Task: estimate the ML-r²SCAN+rVV10 result for the (111) surface plane of Na₂LiBiO₄ (P2/c).
Answer: ionization potential (IP) 5.5 eV